bilayer ZrCl3 (group 151); ML-r2SCAN+rVV10 (remark: this method failed a lab check); interfacial work of separation 0.194 J/m²
PbZnCl4 in Pbcn, (010) surface, from the bulk band edges; ML-r2SCAN+rVV10; VBM depth below vacuum 7.66 eV
a-WSiC (atomic ratio W:Si:C = 5:6:89, 2.926 g/cc); ML-r2SCAN+rVV10 (remark: a learned potential made the glass); Young's modulus 510 GPa
titanium copper silicide (TiCu3Si3) in P4mm, (001)-oriented surface; ML-DFT (r2SCAN); DFT-r2SCAN adsorption energy of atomic hydrogen -0.33 eV
Mg-Ru-Al compound MgRu2Al2 in P4/mbm; ML-DFT (r2SCAN); predicted band gap 0.00 eV
Au(AsO4)F in C2/c, 300 K; ML-r2SCAN+U; κ_lat without phonon-isotope scattering 4.3 W/m-K
amorphous Nb0.7Si0.3O2.35 on Si; ML-r2SCAN with hybrid band edges (remark: a learned potential made the glass; this method failed a lab check); conduction-band offset ΔEc (barrier for electrons) 0.36 eV
strontium titanium oxide (SrTiO3) in C2/c, 300 K; ML-DFT (r2SCAN); κ_lat without phonon-isotope scattering 2.15 W/m-K